Calculated results with some random noise added

## zinc-blende InP (F-43m), In vacancy beside O replacing a P atom
approximate HSE06 results
remark: O_P–v_In can rearrange into a lower defect; v_In can rearrange into a lower defect
complex binding energy, O_P(+1) + v_In(-1) → O_P–v_In(0): 1.17 eV

## wurtzite GaN, C on N's site next to interstitial H
approximate HSE06 results
remark: the host may rearrange around C_N(+3)
pair binding energy for a Fermi level at the valence band's top: -0.06 eV

## 4H-SiC (P63mc), vanadium (V, which isn't a vacancy) on Si's site next to interstitial H
approximate HSE06 results
binding energy (positive if they attract) (vanadium_Si(+1) + H_i(+1) → vanadium_Si–H_i(+2)): 0.43 eV

## α-quartz SiO2, N substituting for O beside B replacing a Si atom
approximate HSE06 results
pair binding energy for a Fermi level at mid-gap: 0.28 eV